Estimates, from a fitted model

# ML-estimated volume per atom [Å³]; ML-estimated Debye temperature [kelvins]; ML-estimated isotropic shear modulus [GPa]; ML-estimated bulk modulus B [GPa]; ML-estimated enthalpy of formation [eV/atom]
Mo$_{3}$FeK$_{3}$O$_{12}$ is 16.87 281 15.3 35.7 -2.08
Dy$_{12}$Er is 31.3 178 24.5 41.4 -0.06
Cs$_{2}$KRhC$_{6}$N$_{5.4}$P$_{0.6}$ is 21.6 193 9.4 21.8 -0.25
CdGe$_{12}$H$_{8}$S$_{2}$Cl$_{2}$O$_{4}$ is 17.90 228 12.5 23.7 -0.54
monoclinic BiRbK$_{2}$F$_{6}$ [P2$_{1}$/c] is 19.92 221 12.8 26.3 -2.71
Ti$_{2}$Li$_{7}$RbO$_{8}$ is 11.34 542 39.1 65 -2.60
monoclinic F$_{4}$K$_{2}$Ni$_{3}$O$_{12}$P$_{4}$ [P2$_{1}$/c] is 12.89 449 34.0 54 -2.41
SmSi₃Rh₅ [P6₃/m] is 15.04 397 87 190 -0.95